# ML estimates for known or invented materials (not simulated directly)

With ML-r²SCAN, we obtain for the (10-11) surface of Sr3Ti2O5Cl4 (space group R-3c) (from the bulk band edges) an ionization energy of 7.1 eV.

Calculations on a Ti(0001)/Sn-terminated SrSnO3(010) stack with ML-r2SCAN+rVV10 with HSE06 band edges yield an electron barrier of 0.1 eV.

With ML-r2SCAN+U, we obtain for Sr2YMn3O8 (space group P4/mmm) a bulk modulus of 148 GPa.

With ML-r2SCAN with HSE06 band edges, we obtain for a rhodium-for-sulfur substitution in wurtz-stannite Ag2CdGeS4 (remark: further charges may be stable) a transition level above valence band (0/-1) of 1.2 eV.